{"formula": "BaHfS₂Se", "sg": "Pnma, orthorhombic", "xc": "ML-r2SCAN+rVV10, quasi-harmonic to first order", "average linear CTE at room temperature (r2SCAN) [ppm/°C]": 11.7}
{"formula": "SScSe₂", "sg": "Cmcm, orthorhombic", "case": "(0 2 3) slab", "xc": "ML-PBEsol", "surface formation energy [J m-2]": 0.23}
{"formula": "Ag₂LiS₂₇Sb₁₇", "sg": "Pm, monoclinic", "xc": "ML-r²SCAN", "shear modulus [GPa]": 14.0}
{"formula": "Pd₁₃Ta₂", "sg": "P1̄, triclinic", "case": "(1 1 3) slab", "xc": "ML-r²SCAN", "surface formation energy [J m-2]": 1.68}
{"formula": "Cd₂S₂Se₃Zn₃", "sg": "Cmc2₁, orthorhombic", "case": "(1 1 0) slab, from the bulk band edges", "xc": "ML-HSE06", "ionization potential (IP) [eV]": 6.38}
{"formula": "1L MoSi₂N₄ supported on Cu (110)", "xc": "ML-r2SCAN+rVV10", "work of adhesion W_adh for rigid separation [J m-2]": 0.52}
{"formula": "Cd₄MgSe₅", "sg": "R3m, rhombohedral", "xc": "ML-r2SCAN and r2SCAN+rVV10", "optical dielectric constant": 5.90}
{"formula": "Fe₂LiO₈Rh₃", "sg": "R3̄m, rhombohedral", "xc": "ML-r2SCAN+U", "estimated bandgap energy [eV]": 1.13}